AuIn3O6 (gold indium oxide) (#166)
functional: ML-DFT (r2SCAN)
cohesive energy Ec: 4.0 eV/atom